Approximate values from a learned model for possibly hypothetical materials (not simulated directly):

Within ML-r2SCAN+rVV10, Sn4Te3S (Pm) is found to have a modulus of elasticity of 46.3 GPa.
Lu2ScZrN4 (P2/m) was studied in ML-DFT (r2SCAN), where its modulus of elasticity equals 397 GPa.